Calculated results with some random noise added

{"compound": "4H-silicon carbide", "system": "vacancy–sulfur complex (V_C–S_C)", "method": "approximate hybrid DFT (HSE06)", "transition level above valence band (+2/+1) [eV]": 1.35}
{"compound": "beta-gallium(III) oxide", "space_group": "C2/m", "system": "sulfur–nitrogen complex (S_O–N_O)", "method": "approximate hybrid DFT (HSE06)", "transition level above valence band (+1/-1) [eV]": 3.26}
{"compound": "hexagonal lanthana", "space_group": "P-3m1", "system": "oxygen–fluorine complex (O_i–F_O)", "method": "approximate hybrid DFT (HSE06)", "remark": "the host may rearrange around F_O–O_i(+2); the host may rearrange around F_O–O_i(+1)", "transition level above valence band (+2/+1) [eV]": 0.47}
{"compound": "α-aluminum oxide", "system": "nitrogen–gallium complex (N_O–Ga_Al)", "method": "approximate hybrid DFT (HSE06)", "transition level above valence band (0/-1) [eV]": 2.7}
{"compound": "monoclinic hafnia", "space_group": "P2_1/c", "system": "nitrogen–titanium complex (N_i–Ti_Hf)", "method": "approximate hybrid DFT (HSE06)", "remark": "Ti_Hf–N_i can rearrange into a lower defect", "transition level above valence band (+2/+1) [eV]": 1.73}
{"compound": "cubic scandia", "system": "zirconium–nitrogen complex (Zr_Sc–N_O)", "method": "approximate hybrid DFT (HSE06)", "transition level above valence band (+1/0) [eV]": 2.06}
{"compound": "cubic boron nitride", "system": "vacancy–beryllium complex (V_N–Be_B)", "method": "approximate hybrid DFT (HSE06)", "transition level above valence band (0/-1) [eV]": 5.28}
{"compound": "diamond cubic silicon", "space_group": "Fd-3m", "system": "substitutional selenium impurity", "method": "approximate hybrid DFT (HSE06)", "transition level above valence band (+2/+1) [eV]": 1.13}
{"compound": "rhombohedral LAO", "system": "hydrogen–magnesium complex (H_i–Mg_Al)", "method": "approximate hybrid DFT (HSE06)", "transition level above valence band (0/-2) [eV]": 4.37}
{"compound": "zinc-blende gallium arsenide", "space_group": "F-43m", "system": "selenium–oxygen complex (Se_As–O_As)", "method": "approximate hybrid DFT (HSE06)", "remark": "the host may rearrange around O_As–Se_As(0)", "transition level above valence band (+2/0) [eV]": -0.1}
{"compound": "low quartz (silica)", "system": "vacancy–vacancy complex (V_O–V_O)", "method": "approximate hybrid DFT (HSE06)", "remark": "v_O–v_O(+2) may not be converged", "transition level above valence band (+2/0) [eV]": 2.99}
{"compound": "rutile tin dioxide", "system": "niobium–nitrogen complex (Nb_Sn–N_O)", "method": "approximate hybrid DFT (HSE06)", "remark": "N_O–Nb_Sn(+6) may not be converged; the host may rearrange around N_O–Nb_Sn(+6)", "transition level above valence band (+6/+1) [eV]": 0.97}
{"compound": "sinoite (disilicon dinitride oxide)", "system": "vacancy–fluorine complex (V_N–F_O)", "method": "approximate hybrid DFT (HSE06)", "remark": "F_O–v_N(+4) may not be converged; F_O–v_N can rearrange into a lower defect; at or just beyond a band edge in HSE06", "transition level above valence band (+4/+2) [eV]": -0.16}
{"compound": "wurtzite aluminum nitride", "system": "sulfur–sulfur complex (S_N–S_N)", "method": "approximate hybrid DFT (HSE06)", "transition level above valence band (+2/+1) [eV]": 4.31}
{"compound": "β-silicon nitride", "system": "antisite silicon on the nitrogen sublattice", "method": "approximate hybrid DFT (HSE06)", "transition level above valence band (+1/-1) [eV]": 3.08}
{"compound": "rutile (titanium dioxide)", "system": "vacancy–magnesium complex (V_O–Mg_Ti)", "method": "approximate hybrid DFT (HSE06)", "remark": "sensitive to the host's soft mode; the host may rearrange around Mg_Ti–v_O(+2)", "transition level above valence band (+2/0) [eV]": 0.47}
{"compound": "cubic calcium fluoride", "system": "vacancy–yttrium complex (V_F–Y_Ca)", "method": "approximate hybrid DFT (HSE06)", "transition level above valence band (+1/0) [eV]": 7.96}
{"compound": "wurtzite GaN", "space_group": "P63mc", "system": "B on Ga's site next to interstitial N", "method": "approximate hybrid DFT (HSE06)", "transition level above valence band (0/-1) [eV]": 2.38}
{"compound": "argutite (germania)", "system": "antimony–arsenic complex (Sb_Ge–As_Ge)", "method": "approximate hybrid DFT (HSE06)", "transition level above valence band (+2/0) [eV]": 3.73}
{"compound": "InGaZnO4 (IGZO)", "space_group": "P2/m", "system": "nitrogen–nitrogen complex (N_O–N_O), chemically ordered alloy", "method": "approximate hybrid DFT (HSE06)", "transition level above valence band (-1/-2) [eV]": 1.97}
{"compound": "diamond (carbon)", "system": "sulfur–magnesium complex (S_C–Mg_C)", "method": "approximate hybrid DFT (HSE06)", "transition level above valence band (0/-2) [eV]": 5.34}
{"compound": "2H-tungsten disulfide", "system": "carbon atom occupying a sulfur lattice site", "method": "approximate hybrid DFT (HSE06)", "transition level above valence band (-1/-2) [eV]": 1.33}
{"compound": "alpha-germanium", "system": "antimony–sulfur complex (Sb_Ge–S_Ge)", "method": "approximate hybrid DFT (HSE06)", "remark": "at or just beyond a band edge in HSE06", "transition level above valence band (+1/-1) [eV]": 0.54}
{"compound": "zinc-blende gallium phosphide", "system": "gallium monovacancy", "method": "approximate hybrid DFT (HSE06)", "remark": "v_Ga can rearrange into a lower defect", "transition level above valence band (-2/-3) [eV]": 1.32}